{"formula": "Ag2In2SeS3", "sg": "C2, no. 5", "case": "strontium-on-silver substitution", "xc": "ML-DFT-HSE06", "remark": "further charges may be stable", "transition level below conduction band (+1/0) [eV]": 0.01}
{"formula": "TaTi2B10Mo4W", "sg": "P-6m2", "xc": "ML-DFT-r2SCAN", "absorption of a small sphere in water (400 to 700 nm) [μm²/μm³]": 14.6}
{"formula": "BiSc2PbO8", "sg": "Cmmm", "xc": "ML-DFT-r2SCAN", "reflectance (550 nm) [%]": 17.2}
{"formula": "HfAg12PoS2O16", "sg": "P-3m1, no. 164", "case": "absolute temperature 300 K", "xc": "ML-DFT-r2SCAN", "lattice thermal conductivity (c) [W/(m K)]": 0.94}